Task: estimate the ML-r²SCAN+U result for CaTeMo8O27 (Aea2).
Answer: estimated band gap Eg 1.73 eV

Q: What does ML-rev-vdW-DF2 give for Hf9Zr3S16 (Cmc21)?
A: The ΔEf is -1.68 eV per atom.